ML estimates (not simulated directly).

Ca2Pd4InGa3 (space group P-4m2)
functional: ML-DFT-r2SCAN
absorption cross section per particle volume (C_abs/V) for a small sphere immersed in water, 700 to 1350 nm: 3.57 μm²/μm³